Estimates, from a fitted model

Columns: ML-estimated shear modulus [GPa]; ML-estimated bulk modulus [GPa]; ML-estimated atomic volume [Å³ per atom]
Mn₀.₂₂₂Zn₀.₅₁₈Fe₀.₁₈Mg₀.₀₈Al₂O₄ (Fd3̄m) = 100 212 9.65
CsLa = 4.07 7.1 64.6
Sc6AgTe2Ru = 38.4 75 22.1
V3Ga0.19Zn0.81 = 63 152 13.99
SrMg(CO₃)₂ = 40.4 83 11.31
K₂NaP₂ = 13.0 22.9 27.4
ScC₃ = 75 121 10.96
GdSb₂ = 30.5 59 27.4